Values estimated by a neural network:

[ML-r2SCAN with HSE06 band edges] Ca8Zn3Sn5As11N3 [P1], Sn vacancy (V_Sn), at the allowed chemical potentials that minimize its formation energy (remark: further charges may be stable): midgap formation energy = 2.04 eV
[ML-r2SCAN with HSE06 band edges] BaAl2O(BO3)2 [R32], Sc on Al's site, in the growth that favours it most (remark: further charges may be stable): midgap formation energy = 0.93 eV
[ML-r2SCAN with HSE06 band edges] iridium disulfide (IrS2) [Pnma], interstitial H atom (H_i), at the allowed chemical potentials that minimize its formation energy (remark: further charges may be stable): midgap formation energy = 1.19 eV
[ML-r2SCAN+rVV10 with HSE06 band edges] Ga4Sb3As [P-43m], Mg on Ga's site, in the growth that favours it most (remark: further charges may be stable): midgap formation energy = 0.61 eV
[ML-r2SCAN with HSE06 band edges] strontium cyanate (SrC2O2N2) [R3c], interstitial H atom (H_i), at the allowed chemical potentials that minimize its formation energy (remark: further charges may be stable): midgap formation energy = 1.41 eV
[ML-r2SCAN with HSE06 band edges] C7H11NO4S [P-1], O vacancy, in the growth that favours it most (remark: further charges may be stable): midgap formation energy = 0.51 eV
[an ML model of the study of a defect (r2SCAN, against HSE06's band edges)] Ba8U2TaO17 [P2_1/c], B-on-O substitution (B_O) (remark: further charges may be stable): ΔE_f of the defect at midgap under optimal growth conditions for its formation = 3.77 eV
[ML-r2SCAN with HSE06 band edges] Be2GeSiP4 [I-4], Li on Be's site, in the growth that favours it most (remark: further charges may be stable): midgap formation energy = 1.03 eV
[ML-r2SCAN+rVV10 with HSE06 band edges] Ag2MgSiTe4 [I-42m], interstitial S, in the growth that favours it most (remark: further charges may be stable): midgap formation energy = 1.84 eV
[ML-r2SCAN with HSE06 band edges] KZnP [P4/nmm], Se-on-P substitution (Se_P), at the allowed chemical potentials that minimize its formation energy (remark: further charges may be stable): midgap formation energy = 0.83 eV
[ML-r2SCAN+rVV10 with HSE06 band edges] Ag2SnTeS2 [Imm2], Fe-on-Ag substitution (Fe_Ag), at the allowed chemical potentials that minimize its formation energy (remark: further charges may be stable): midgap formation energy = 0.58 eV
[ML-r2SCAN+rVV10 with HSE06 band edges] barium diselenide (BaSe2) [C2/c], Ag-on-Se substitution (Ag_Se), at the allowed chemical potentials that minimize its formation energy (remark: further charges may be stable): midgap formation energy = 1.40 eV